Neural-network predictions:

We ran ML-r2SCAN and HSE06 on Sr2CaCu3F15 in C2 and found that its electronic permittivity is 2.7.